# ML estimates for materials that may not exist

tin in P63/mmc, hexagonal, isolated Ge impurity | ML-DFT (r2SCAN) | enthalpy of solution from the pure element 0.45 eV
nickel in P63/mmc, hexagonal, isolated P impurity | ML-DFT (r2SCAN) | enthalpy of solution from the pure element -1.01 eV
cobalt in Fm-3m, cubic, isolated La impurity | ML-DFT (r2SCAN) | enthalpy of solution from the pure element 3.51 eV
iridium in Fm-3m, cubic, isolated Ti impurity | ML-DFT (r2SCAN) | enthalpy of solution from the pure element -2.86 eV
Sc in Im-3m, dilute Cu solute | ML-DFT (r2SCAN) | enthalpy of solution from the pure element 0.14 eV
silver in P63/mmc, hexagonal, isolated Sc impurity | ML-DFT (r2SCAN) | enthalpy of solution from the pure element -0.44 eV
manganese in P4132, cubic, isolated In impurity | ML-DFT (r2SCAN) | enthalpy of solution from the pure element 0.06 eV
zirconium in P63/mmc, hexagonal, isolated Hf impurity | ML-DFT (r2SCAN) | enthalpy of solution from the pure element 0.12 eV
tungsten, isolated Te impurity | ML-DFT (r2SCAN) | enthalpy of solution from the pure element 3.34 eV
C in P63/mmc, dilute O solute on C's site | ML-r2SCAN+rVV10 | enthalpy of solution from the pure element 3.23 eV